# Values estimated by a neural network for known or invented materials

Compound & Symmetry & Case & Theory & Remark & Result \\
\hline
Ga$_{0.75}$Al$_{0.25}$As/InSb$_{0.5}$As$_{0.5}$, (001) orientation, at the in-plane lattice constant of InP & - & - & ML-HSE06 with spin–orbit coupling & this method failed a lab check & E$_{c}$(InAs$_{0.5}$Sb$_{0.5}$) - E$_{c}$(Al$_{0.25}$Ga$_{0.75}$As) -0.3 eV \\
monoclinic Ba$_{2}$Al$_{5}$PAu$_{12}$ (11-1) surface & P2/m & - & ML-RPBE & - & O adsorption energy (RPBE) -0.8 eV \\
Ba3Ir4Mg16 & I4/mmm & - & ML-r²SCAN & - & plasma frequency 2.9 eV \\
monoclinic TaHoPr$_{2}$N$_{4}$ & C2/c & - & ML-r²SCAN & - & formation energy per atom -1.6 eV per atom \\
trigonal TaPaBaO$_{6}$ & P312 & - & ML-r²SCAN & without LO-TO splitting & maximum zone-center phonon frequency (no LO-TO splitting) 718 1/cm \\
Bi$_{0.5}$La$_{0.5}$InO$_{3}$/PbTiO$_{3}$, (001) orientation, at the in-plane lattice constant of BaSnO$_{3}$ & - & - & an ML model of a dielectric-dependent hybrid with spin–orbit coupling & this method failed a lab check & E$_{c}$(PbTiO$_{3}$) - E$_{c}$(La$_{0.5}$Bi$_{0.5}$InO$_{3}$) -1.3 eV \\
a-Si$_{0.67}$Mg$_{0.33}$O$_{1.67}$ & - & - & an ML model of a learned potential & - & ρ 2.4 g/cm³ \\
bilayer NbF4 & - & - & ML-r2SCAN+rVV10 & this method failed a lab check & work of adhesion 0.43 J/m^2 \\
rhombohedral CdIn$_{4}$C$_{4}$H$_{10}$F$_{12}$ & R3m & - & ML-r²SCAN & - & shear modulus of elasticity 23 GPa \\
In$_{0.3125}$Ga$_{0.6875}$As$_{0.1875}$Sb$_{0.8125}$/Zn$_{0.4375}$Cd$_{0.3125}$Mg$_{0.25}$Se$_{0.5625}$Te$_{0.4375}$, (001) orientation, at the in-plane lattice constant of InP & - & - & ML-HSE06 with spin–orbit coupling & this method failed a lab check & E$_{c}$(Zn$_{0.4375}$Cd$_{0.3125}$Mg$_{0.25}$Se$_{0.5625}$Te$_{0.4375}$) - E$_{c}$(In$_{0.3125}$Ga$_{0.6875}$As$_{0.1875}$Sb$_{0.8125}$) 0.1 eV \\
Zr$_{3}$Ni in contact with HfO$_{2}$, with 7 interfacial O atoms per nm² & - & - & ML-r²SCAN & a learned potential made the glass & work of adhesion W$_{ad}$ for rigid separation 3.4 J/m^2 \\
tetragonal SnMg$_{2}$YN & P4/mmm & - & ML-r2SCAN, quasi-harmonic to first order & - & average linear CTE at room temperature (r2SCAN) 13 ×10⁻⁶ K⁻¹ \\
amorphous In49Sn42W9 oxide & - & - & ML-r²SCAN & a learned potential made the glass & low-frequency dielectric constant 16 \\
monoclinic Co$_{11}$LiO$_{12}$ & C2/m & - & ML-evGW0 & - & estimated band gap E$_{g}$ 1.8 eV \\
AgGaS2 & Pna21 & (010) surface & ML-r²SCAN & - & ionization potential (IP) 6.2 eV \\
GaSb$_{0.875}$As$_{0.125}$/InP, (001) orientation, at the in-plane lattice constant of In$_{0.125}$Al$_{0.875}$Sb & - & - & ML-HSE06 with spin–orbit coupling & this method failed a lab check & E$_{c}$(InP) - E$_{c}$(GaAs$_{0.125}$Sb$_{0.875}$) -0.2 eV \\
cubic PtRhCa$_{2}$ & Fm-3m & - & ML-r²SCAN & - & bulk modulus 81 GPa \\
a-As$_{39}$S$_{34}$Se$_{8}$Si$_{10}$Te$_{9}$ & - & - & ML-HSE & a learned potential made the glass & estimated electronic gap not counting tail states 2.3 eV \\
In7GaO12 & R-3 & (11-20) surface, from the bulk band edges & ML-HSE & - & ionization potential (IP) 7.1 eV \\
AuCu/ZnS(001) & - & - & ML-r²SCAN & - & interfacial energy 1.0 J/m^2 \\
Sc2OS2 & P21/c & O on S's site, in the growth that favours it most & ML-r2SCAN with HSE06 band edges & further charges may be stable & ΔH$_{f}$ (E$_{F}$ = E$_{VBM}$ + E$_{g}$/2) 1.2 eV \\
LaCe3Te2C10 & Pm & - & ML-r2SCAN+rVV10 & - & formation energy per atom -0.5 eV per atom \\
tetragonal AgInP$_{2}$ & P-4m2 & P interstitial & ML-HSE & further charges may be stable & trap level E$_{t}$ − E$_{v}$ (+/0) 0.4 eV \\
InSi$_{3}$ in contact with Al$_{2}$O$_{3}$, with 2 interfacial O atoms per nm² & - & - & ML-r²SCAN & a learned potential made the glass; this method failed a lab check & effective gate work function φ$_{m}$,eff 4.2 eV \\